Surrogate-model predictions

P4/nmm ZrS(001) on F-43m CuCl(110) by ML-predicted r²SCAN+rVV10 (remark: this method failed a lab check: work of separation) => ideal work of separation 0.5 J/m²
cubic NaCl (100) covered by cubic LaSe (100) by ML-predicted r²SCAN+rVV10 (remark: this method failed a lab check: work of separation) => ideal work of separation 0.3 J/m²